Estimated by a model fitted to DFT

PbTe(110) on LaInO$_{3}$(100) by ML-estimated r²SCAN+rVV10 => work per unit area to separate the interface into two free surfaces 0.6 J m-2
PdSi(011) on ZrGe(001) by ML-estimated r²SCAN+rVV10 => work per unit area to separate the interface into two free surfaces 2 J m-2